# Learned estimates of DFT results for materials that may not exist

NbY2NaO6 (space group P21/c) was studied in ML-DFT (r2SCAN), where its equivalent Debye temperature for the first phonon frequency moment equals 639 K.

As2F3 (space group C2/m) was studied in ML-DFT (r2SCAN), where its equivalent Debye temperature for the first phonon frequency moment equals 449 K.

Within ML-DFT (r2SCAN), V3SbP6O24 (space group P1) is found to have an equivalent Debye temperature for the first phonon frequency moment of 978 K.

Within ML-DFT (r2SCAN), Zn4Sr6Si13B6O45 (space group P1) is found to have an equivalent Debye temperature for the first phonon frequency moment of 993 K.

SiZn4O8 (space group C2/m) was studied in ML-r2SCAN+U, where its equivalent Debye temperature for the first phonon frequency moment equals 755 K.

Within ML-DFT (r2SCAN), C14H10N4S2 (space group P63mc) is found to have an equivalent Debye temperature for the first phonon frequency moment of 2041 K.

Within ML-DFT (r2SCAN), KCdN3O6 (space group R3) is found to have an equivalent Debye temperature for the first phonon frequency moment of 852 K.

Cu16Nb6Si7 (space group Fm-3m) was studied in ML-DFT (r2SCAN), where its equivalent Debye temperature for the first phonon frequency moment equals 410 K.

Within ML-DFT (r2SCAN), Hf7Mg5B11 (space group P1) is found to have an equivalent Debye temperature for the first phonon frequency moment of 726 K.

GaFePt2 (space group Fm-3m) was studied in ML-DFT (r2SCAN), where its equivalent Debye temperature for the first phonon frequency moment equals 249 K.

NaPr(WO4)2 (space group P-1) was studied in ML-DFT (r2SCAN), where its equivalent Debye temperature for the first phonon frequency moment equals 703 K.

Ga2GeO4F2 (space group Pnma) was studied in ML-DFT (r2SCAN), where its equivalent Debye temperature for the first phonon frequency moment equals 751 K.